compound	symmetry	case	method	remark	result
monolayer GeSe on NiSi2(111)	-	-	ML-r2SCAN+rVV10	-	unrelaxed work of separation W_sep 1.09 J/m2
rhombohedral As8CoNi3	R-3	-	ML-r2SCAN+rVV10	-	estimated band gap E_g 0.00 eV
tetragonal ErLiTe2	P-42_1m	(001) surface	ML-r2SCAN+rVV10	4f levels left out	ionization potential (IP) 4.90 eV
orthorhombic CoInY4	Immm	-	ML-r2SCAN	-	estimated band gap E_g 0.00 eV
melt-quenched amorphous Ta18.4Ca13.2Si3.1O65.3	-	-	ML-r2SCAN+rVV10	a learned potential made the glass	formation energy E_f -3.19 eV atom⁻¹
monoclinic AgBiS4Sr2	P2/m	-	ML-HSE06	-	estimated band gap E_g 1.71 eV
interface between MoNi and HfO2	-	-	ML-r2SCAN	a learned potential made the glass	unrelaxed work of separation 2.37 J/m2
melt-quenched amorphous silver-germanium-tellurium-sulfur (36 at.% Ag, 26 at.% Ge, 30 at.% Te and 8 at.% S)	-	-	ML-r2SCAN with HSE06's shift	a learned potential made the glass; this method failed a lab check	estimated optical gap E_opt from Tauc extrapolation 0.56 eV
interface between crystalline Mo3ScC4 and Al2O3, with 7 interfacial O atoms per nm²	-	-	ML-r2SCAN	a learned potential made the glass; this method failed a lab check	effective work function 4.60 eV
NdBO3 (101) (Pnma) on top of K2PdCl4 (100) (P4/mmm)	-	-	ML-r2SCAN+rVV10	this method failed a lab check	work of interfacial separation 0.52 J/m2
orthorhombic Au5W3	Ibam	Au/W site exchange, charge: 0	ML-r2SCAN	-	close anti-site pair energy 1.32 eV
cubic AlCl6Cs2Li	Fm-3m	-	ML-rev-vdW-DF2	-	estimated band gap E_g 4.14 eV
amorphous Fe62B25Y13	-	-	ML-r2SCAN	a learned potential made the glass	formation energy E_f 0.00 eV atom⁻¹
Ti(0001) on BaWO4(101) (scheelite structure)	-	-	ML-r2SCAN+rVV10 with HSE06 band edges	-	n-type Schottky barrier 1.10 eV
Cd4HgSe5	I-4m2	-	ML-HSE06	-	estimated band gap E_g 1.05 eV
Pb (001) bonded to LaOCl (001)	-	-	ML-r2SCAN+rVV10 with HSE06 band edges	-	n-type Schottky barrier 1.50 eV